Surrogate-model predictions

[ML-HSE06] monoclinic HfO2, Ca substituting for Hf next to a Mn atom occupying a Hf site: binding energy for E_F pinned at the conduction band's bottom = -1.19 eV
[estimated HSE06] wurtzite GaN, I on the N site next to Lu replacing a Ga atom: binding energy for I_N(+2) + Lu_Ga(0) → I_N–Lu_Ga(+2) = 0.12 eV